Rough figures, taken from calculations and perturbed at random.

Using approximate r2SCAN+rVV10 with HSE06 band edges, we find that the CBO (CaSnO$_3$ relative to V$_2$O$_5$) for ilmenite-type CaSnO$_3$ (01-12)/monoclinic V$_2$O$_5$ (001) is 3.24 eV.
Going by approximate r2SCAN+rVV10 with HSE06 band edges, the CBO (YF$_3$ relative to Te) for Pnma YF3(010) on P3121 Te(10-10) should be about 4.1 eV.
The CBO (CdS relative to BaWO$_4$) for hexagonal CdS (10-10)/tetragonal BaWO$_4$ (101), according to approximate r2SCAN+rVV10 with HSE06 band edges, is about -2.7 eV.
As for tetragonal WO$_3$ (001)/orthorhombic MgGeN$_2$ (010), the CBO (WO$_3$ relative to MgGeN$_2$) with approximate r2SCAN+rVV10 with HSE06 band edges comes out at -3.9 eV.
For orthorhombic SiS$_2$ (100)/orthorhombic SrCaSi (001), approximate r2SCAN+rVV10 with HSE06 band edges gives the CBO (SiS$_2$ relative to SrCaSi) as 0.2 eV.
For hexagonal MoS$_2$ (0001)/hexagonal MoSe$_2$ (0001), the CBO (MoS$_2$ relative to MoSe$_2$) expected from approximate r2SCAN+rVV10 with HSE06 band edges is about 0.2 eV.
